Estimated by a model fitted to DFT

θ-Al2O3 (C2/m), In on Al's site next to interstitial Be by ML-predicted HSE06 hybrid DFT (remark: shallow levels aren't counted) => E(2+/0) - E_VBM 4.71 eV
α-quartz SiO₂ (#154), S–P defect pair (S_O–P_Si) by ML-estimated HSE06 hybrid DFT (remark: shallow levels aren't counted) => E(2+/1+) - E_VBM 0.02 eV
4H-SiC, H–Au defect pair (Hᵢ–Au_Si) by estimated HSE06 hybrid DFT (remark: shallow levels aren't counted) => E(1+/0) - E_VBM 0.17 eV
rutile SnO2 (P42/mnm), Ga on Sn's site next to interstitial Fe by ML-estimated HSE06 hybrid DFT (remark: shallow levels aren't counted) => E(1+/0) - E_VBM 2.46 eV
wurtzite GaN (P63mc), Hf on Ga's site next to interstitial Fe by surrogate HSE06 hybrid DFT (remark: shallow levels aren't counted) => E(3+/2+) - E_VBM 0.37 eV
beta-Si₃N₄, Ca–C defect pair (Ca_Si–C_Si) by ML-estimated HSE06 hybrid DFT (remark: shallow levels aren't counted) => E(1−/2−) - E_VBM 2.19 eV
zinc-blende GaAs (F-43m), Sn on Ga's site next to interstitial Li by ML-estimated HSE06 hybrid DFT (remark: shallow levels aren't counted) => E(2+/0) - E_VBM 1.21 eV
bixbyite In₂O₃, Ga–Cu defect pair (Ga_In–Cu_In) by surrogate HSE06 hybrid DFT (remark: shallow levels aren't counted) => E(0/1−) - E_VBM 1.33 eV